Machine-learning estimates, not calculations

Task: estimate the surrogate r2SCAN+rVV10 result for Pm-3m ErMg(110) on Pm-3m LiTl(100).
Answer: work of separation 1.74 J/m²

Q: What does surrogate r2SCAN+rVV10 give for Cmcm TaB(111) on Pnma YCrO3(001) (remark: this method failed a lab check: work of separation)?
A: The work of separation is 2.69 J/m².

Q: What does surrogate r2SCAN+rVV10 give for rhombohedral NiS(11-20)/α-BiNbO4(010) (remark: this method failed a lab check: work of separation)?
A: The work of separation is 0.38 J/m².

Task: estimate the surrogate r2SCAN+rVV10 result for hexagonal Tb(10-10)/bcc W(110).
Answer: work of separation 3.59 J/m²

Task: estimate the surrogate r2SCAN+rVV10 result for cubic Ca(111)/α-BaCu2S2(100) (remark: this method failed a lab check: work of separation).
Answer: work of separation 1.95 J/m²

Q: What does surrogate r2SCAN+rVV10 give for antiperovskite Ti3InN(100)/orthorhombic BaCu2Se2(100) (remark: this method failed a lab check: work of separation)?
A: The work of separation is 2.4 J/m².

Q: What does surrogate r2SCAN+rVV10 give for P63/mmc Ti3AlC2(0001) on C2/m GaTe(20-1) (remark: this method failed a lab check: work of separation)?
A: The work of separation is 1.71 J/m².

Q: What does surrogate r2SCAN+rVV10 give for trigonal Ta2C(01-11)/cubic ZrIr3(100)?
A: The work of separation is 5.92 J/m².